Rough figures, taken from calculations and perturbed at random.

Approximate r²SCAN+rVV10 puts the separation work for Pnma TiB(101) on R-3m PtCoO2(0001) at about 6.7 J/m2.
The approximate r²SCAN+rVV10 result for the separation work of cubic cadmium selenide (110) on a rhombohedral Ga7Te10(01-12) substrate is about 0.19 J/m2.
For the separation work of face-centered cubic gold(100) on a trigonal SrZn2P2(0001) substrate (remark: this method failed a lab check: work of separation), approximate r²SCAN+rVV10 yields about 1.59 J/m2.
Method: approximate r²SCAN+rVV10; property: separation work; structure: tetragonal Ga2AsP(001) [zincblende (100)] on a tetragonal strontium disulfide (112) substrate; value: 1.01 J/m2.
With the approximate r²SCAN+rVV10 functional, the separation work for hexagonal niobium diboride (10-11) on a hexagonal magnesium(0001) substrate works out to about 2.4 J/m2.
[approximate r²SCAN+rVV10] The separation work for P42/mnm MnO2(100) on P-3m1 MgAl2C2(0001) is 2.7 J/m2.
The value we adopt for the approximate r²SCAN+rVV10 separation work of t-ZrO2(001) on a cubic copper tantalum selenide (100) substrate is about 0.82 J/m2.
